Estimates for ideal, clean interfaces

| Compound | Method | Work of separation [J/m²] |
|---|---|---|
| LiOH(001) (P4/nmm)/RbHoS2(11-20) (R-3m) junction | ML-predicted r2SCAN+rVV10 | 0.4 |
| Pbam Y4C5(100) on P63/mmc Cd(10-10) | ML-predicted r2SCAN+rVV10 | 1.3 |